{"compound": "SiO2/HfO2 (amorphous, oxide dipole layer with Ti/Rb = 75/25)", "method": "ML-r²SCAN", "remark": "a learned potential made the glass; this method failed a lab check; the HfO2 is largely crystalline", "threshold shift [V]": -0.69}
{"compound": "amorphous SiO2–HfO2 dielectric stack whose Eu–Ca–O interlayer contains 10.9×10¹⁴ cations per square centimetre (50% Eu and 50% Ca)", "method": "ML-r²SCAN", "remark": "a learned potential made the glass; this method failed a lab check; the HfO2 is largely crystalline", "threshold shift [V]": -0.68}
{"compound": "amorphous SiO2/HfO2 with an oxide layer of 50% Ra and 50% Yb", "method": "ML-r²SCAN", "remark": "a learned potential made the glass; this method failed a lab check; the HfO2 is largely crystalline", "threshold shift [V]": -0.77}
{"compound": "SiO2/HfO2 (amorphous, oxide dipole layer with B/In = 75/25)", "method": "ML-r²SCAN", "remark": "a learned potential made the glass; this method failed a lab check; the HfO2 is largely crystalline", "threshold shift [V]": -0.13}
{"compound": "amorphous SiO2/HfO2 with an oxide layer of 75% Pm and 25% Ga", "method": "ML-r²SCAN", "remark": "a learned potential made the glass; this method failed a lab check; the HfO2 is largely crystalline", "threshold shift [V]": -0.44}
{"compound": "SiO2/HfO2 (amorphous, oxide dipole layer with Mg/Pd = 50/50)", "method": "ML-r²SCAN", "remark": "a learned potential made the glass; this method failed a lab check; the HfO2 is largely crystalline", "threshold shift [V]": -0.39}
{"compound": "amorphous SiO2–HfO2 dielectric stack whose In–Cs–O interlayer contains 3.6×10¹⁴ cations per square centimetre (50% In and 50% Cs)", "method": "ML-r²SCAN", "remark": "a learned potential made the glass; this method failed a lab check; the HfO2 is largely crystalline", "threshold shift [V]": -1.25}
{"compound": "amorphous SiO2–HfO2 dielectric stack whose Po–Yb–O interlayer contains 3.6×10¹⁴ cations per square centimetre (50% Po and 50% Yb)", "method": "ML-r²SCAN", "remark": "a learned potential made the glass; this method failed a lab check; the HfO2 is largely crystalline", "threshold shift [V]": -0.69}